Ge₈H₁₂NO₅PS₂ (#11) was studied in ML-r²SCAN+rVV10, where its hole mass equals 2.8 m_e.